Surrogate-model predictions

Calculations on the Cu_i-H_i pair in HfZrO4 [Pc] (an ordered alloy) with ML-HSE06 yield a binding energy (positive if they attract) (Fermi level at the conduction band's bottom) of 0.41 eV. Calculations on Sn substituting for In and the Mn interstitial on neighbouring sites in zinc-blende InP with ML-predicted HSE06 (remark: shallow levels aren't counted) yield a transition level above valence band (+1/0) of 1.3 eV. Calculations on Cl on N's site next to S on N's site in wurtzite AlN [P63mc] with estimated HSE06 (remark: shallow levels aren't counted) yield a position of the +3/+2 level above the VBM of 4.2 eV. With surrogate HSE06, we obtain for Zn occupying one Ga site immediately neighbouring an extra O atom between lattice sites in monoclinic Ga2O3 an energy released by the reaction Zn_Ga(-1) + O_i(0) → Zn_Ga–O_i(-1) of 0.18 eV. Calculations on a Cu_La substitution paired with a missing O atom in rhombohedral LaAlO3 with ML-estimated HSE06 yield a neutral-state association energy of 6.12 eV. With ML-estimated HSE06, we obtain for Y occupying one Hf site directly beside P at a site normally held by O in polar orthorhombic HfO2 a pair binding energy at total charge 0 of 0.33 eV. Calculations on As on O's site next to Ba on Mg's site in rock-salt MgO with ML-HSE06 yield an energy lowering upon pairing, As_O(+2) + Ba_Mg(0) → As_O–Ba_Mg(+2) of 1.02 eV. Calculations on a vacancy left by a missing Si atom paired with P substituting for O at nearest-neighbour distance in α-quartz SiO2 with estimated HSE06 yield a binding energy for P_O(+1) + v_Si(0) → P_O–v_Si(+1) of 8.31 eV. Calculations on the Mn_Zr-Cl_i complex in monoclinic ZrO2 [P21/c] with ML-estimated HSE06 (remark: shallow levels aren't counted) yield a ε(-1/-2) − E_V of 3.03 eV. With estimated HSE06, we obtain for one Al atom in place of a host Si atom adjacent to the Cr_i defect in β-Si3N4 [P63/m] (remark: shallow levels aren't counted) a -1/-2 thermodynamic level (from VBM) of 5.61 eV. Calculations on C-site Cr with an adjacent C vacancy, q = +1 in 4H-SiC with surrogate HSE06 yield a migration barrier of 4.95 eV. With estimated HSE06, we obtain for Mg substituting for C next to a Mo atom occupying a C site in diamond (C) a binding energy, neutral complex from neutral partners of 6.73 eV. Calculations on Se replacing a Si atom paired with an extra, interstitial F atom in silicon with surrogate HSE06 yield a charge-conserving binding energy for Se_Si(0) + F_i(+1) → Se_Si–F_i(+1) of 1.49 eV. Calculations on substitutional Ti on the O site as a nearest neighbour of an extra Cl atom between lattice sites in anatase TiO2 with estimated HSE06 (remark: shallow levels aren't counted) yield a position of the +2/+1 level above the VBM of 3.06 eV. With estimated r2SCAN, we obtain for Li_Al with a neighbouring V_Al [-5] in Al2O3 [R-3c] (corundum) a migration energy of 2.16 eV. With ML-estimated HSE06, we obtain for an interstitial N atom next to the Na_i defect in zircon, ZrSiO4 (remark: shallow levels aren't counted) a +4/+3 thermodynamic level (from VBM) of 0.39 eV. With ML-HSE06, we obtain for Ti occupying one W site next to a single Fe interstitial in 2H-WS2 [P63/mmc] (remark: shallow levels aren't counted) a depth of the +1/0 level below the CBM of 1.48 eV. Calculations on the nearest-neighbour configuration of Ca substituting for Ga and the In-on-Ga substitution in zinc-blende GaAs with ML-predicted HSE06 yield a binding energy of the pair in charge state -1 of -0.05 eV. With surrogate r2SCAN, we obtain for N_Rh + V_Rh complex in Rh (fcc) an activation energy for migration of 1.28 eV. With estimated HSE06, we obtain for Au replacing a Ge atom paired with In substituting for Si in SiGe, ordered as zinc blende (the real alloy is random) a binding energy (attraction positive) for Au_Ge(+1) + In_Si(-1) → Au_Ge–In_Si(0) of 0.91 eV. With ML-predicted HSE06, we obtain for the first-neighbour pair formed by the Te_S substitutional defect and the In_Mo substitutional defect in molybdenite (MoS2) [P63/mmc] (remark: shallow levels aren't counted) a 0/-1 level relative to the VBM of 0.15 eV. Calculations on Si migration by the vacancy mechanism in SnO [P4/nmm] (tetragonal, on O's site, paired with a vacancy of O, charge +2) with ML-estimated HSE06 yield a migration barrier of 1.7 eV. Calculations on the Hf_Zn-La_Zn pair in wurtzite ZnO with ML-HSE06 yield a binding energy (positive if they attract) (Hf_Zn(+2) + La_Zn(+1) + e⁻ → Hf_Zn–La_Zn(+2)) of -0.55 eV. With ML-estimated HSE06, we obtain for the Li_Cd-C_i complex in sphalerite-type CdTe (remark: shallow levels aren't counted) a +1/-1 charge-state transition energy above the VBM of 0.88 eV.